# Neural-network predictions for real and hypothetical materials

ML-HSE06 run on Be2Se7Cl6 [Pnnm] finished: estimated band-gap energy = 2.52 eV
ML-HSE06 run on Y2Sc2Ge2C [I4/mmm] finished: estimated band-gap energy = 0.00 eV